A fitted model's guesses (not calculations)

formula; space group; theory; real part of the complex refractive index at 589 nm
BiAlS3; P21/c, No. 14; ML-r2SCAN+rVV10 shifted to the HSE06 gap; 2.93
Si7H14Cl4O3; P-1; ML-r2SCAN+rVV10 shifted to the HSE06 gap; 1.71